Neural-network predictions for real and hypothetical materials (not calculations)

| compound | space group | theory | low-frequency dielectric constant |
|---|---|---|---|
| SrV2F12 | I41/amd | ML-r²SCAN+U and HSE06 | 5.96 |
| Ce5InTe8 | R3, #146 | ML-r²SCAN and r²SCAN+rVV10 | 26.4 |
| FeSbO4 | P21/c, #14 | ML-r²SCAN+rVV10, with HSE06's ε∞ | 15.6 |
| Na4PbSe6S2 | C2221, #20 | ML-r²SCAN+rVV10 | 15.8 |
| InSeBr7 | Pc, #7 | ML-HSEsol | 7.3 |
| K3InI3Br3O18 | Pbca, #61 | ML-r²SCAN | 8.3 |
| MgCr3S4 | C2/c, #15 | ML-r²SCAN and r²SCAN+rVV10 | 15.5 |
| Mg13Al2O16 | R-3m | ML-r²SCAN | 9.2 |
| Mg2ZnGe3As6 | I-42d, #122 | ML-r²SCANh | 12.3 |
| SnMo7W2O16 | Pmc21, #26 | ML-r²SCAN+U and HSE06 | 20.8 |
| Dy6MoO12 | R-3, #148 | ML-r²SCAN | 27.5 |
| AgAlS2 | I-42d, #122 | ML-r²SCANh | 7.3 |
| Li3Gd3Si3Bi4O18 | P1, #1 | ML-HSE06 | 19.2 |
| Tb3NiAlTe7 | P63, #173 | ML-r²SCAN and HSE06 | 17.2 |
| ordered KPr2Ta0.25Nb0.75O6 | C2/m, #12 | ML-r²SCAN | 19.7 |
| Sr3Ge2Sb4 | I41/a, #88 | ML-HSEsol | 18.6 |